Surrogate-model predictions

crystal	theory	remark	interfacial work of separation [J/m2]
Li2Se (110) [Fm-3m] with a ScTaO4 (110) [P2/c] overlayer	ML-r²SCAN+rVV10	-	0.67
Ce(001) on CoSi2(110) (fluorite structure)	ML-r²SCAN+rVV10	this method has passed no lab check, and failed one on pairs that react	3.78